Values estimated by a neural network for known or invented materials (not first-principles results):

ML-r2SCAN meta-GGA gives dilute-limit Al incorporation in Mn (manganese) in P4_132 a heat of solution from its element of -0.7 eV.